Estimated by a model fitted to DFT

According to estimated r²SCAN+rVV10, monoclinic Cu6Sn5(001) grown on rhombohedral BiAlO3(11-20) (remark: this method failed a lab check: work of separation) has a work of separation of 1.11 J/m². At the estimated r²SCAN+rVV10 level, cubic AuZn(110) grown on rhombohedral RbTbS2(10-14) (remark: this method failed a lab check: work of separation) shows a work of separation of 0.81 J/m². At the estimated r²SCAN+rVV10 level, P63/mmc Tc(10-10) on P-3m1 MgCl2(0001) (remark: this method failed a lab check: work of separation) shows a work of separation of 0.33 J/m². According to estimated r²SCAN+rVV10, Ti(0001) on Ti-ended Ti2GaC(0001) (211 MAX structure) (remark: this method has passed no lab check, and failed one on pairs that react) has a work of separation of 4.39 J/m². At the estimated r²SCAN+rVV10 level, orthorhombic Ni2Si(100) grown on cubic CoGa(110) shows a work of separation of 3.38 J/m². According to estimated r²SCAN+rVV10, hexagonal GaS(0001) grown on hexagonal MoSe2(0001) has a work of separation of 0.26 J/m². At the estimated r²SCAN+rVV10 level, D8m W5Si3(100) grown on tetragonal ZrH2(112) shows a work of separation of 2.37 J/m². At the estimated r²SCAN+rVV10 level, hexagonal Ti(0001) grown on cubic RuSi(100) (remark: this method failed a lab check: work of separation) shows a work of separation of 4.87 J/m². According to estimated r²SCAN+rVV10, tetragonal Cu2ZnGeSe4(001) grown on chalcopyrite CuBS2(110) has a work of separation of 0.39 J/m². According to estimated r²SCAN+rVV10, orthorhombic WP2(010) grown on trigonal CaI2(0001) (remark: this method failed a lab check: work of separation) has a work of separation of 0.19 J/m². According to estimated r²SCAN+rVV10, orthorhombic NiGe(101) grown on cubic FeRh(110) has a work of separation of 3.27 J/m². At the estimated r²SCAN+rVV10 level, a Ga(010)/orthorhombic perovskite-structured LaScO3(100) stack (remark: this method failed a lab check: a work of adhesion's change between two substrates) shows a work of separation of 1.18 J/m². According to estimated r²SCAN+rVV10, orthorhombic BaPd(010) grown on tetragonal Sn(110) has a work of separation of 1.44 J/m². At the estimated r²SCAN+rVV10 level, P4/mmm CoPt(001) on I41/amd Sn(110) shows a work of separation of 3.1 J/m². According to estimated r²SCAN+rVV10, cubic HfRu(100) grown on body-centered cubic Ta(100) has a work of separation of 6.8 J/m². At the estimated r²SCAN+rVV10 level, a CuAu(101)/N-ended TaN(11−21) (ε-TaN type) stack (remark: this method has passed no lab check, and failed one on pairs that react) shows a work of separation of 2.17 J/m². At the estimated r²SCAN+rVV10 level, a Pt(001)/rock salt-structured VC(110) stack (remark: this method has passed no lab check, and failed one on pairs that react) shows a work of separation of 4.73 J/m². At the estimated r²SCAN+rVV10 level, rhombohedral Ti8C5(01-15) grown on cubic FeRh(110) shows a work of separation of 3.52 J/m². At the estimated r²SCAN+rVV10 level, face-centered cubic Al(100) grown on cubic TaIr3(110) shows a work of separation of 5.49 J/m². According to estimated r²SCAN+rVV10, tetragonal Mo2B(101) grown on hexagonal WC(11-20) has a work of separation of 5.09 J/m². At the estimated r²SCAN+rVV10 level, Cc Cu2GeSe3(010) on Cmc21 HfGeTe4(010) shows a work of separation of 0.34 J/m². At the estimated r²SCAN+rVV10 level, P6/mmm TiB2(0001) on P4/nmm CaHBr(001) (remark: this method failed a lab check: work of separation) shows a work of separation of 0.6 J/m². At the estimated r²SCAN+rVV10 level, L12 NbRh3(110) grown on orthorhombic CaBr2(110) (remark: this method failed a lab check: work of separation) shows a work of separation of 0.78 J/m². At the estimated r²SCAN+rVV10 level, fcc Cu(110) grown on B2 TbZn(110) shows a work of separation of 2.91 J/m².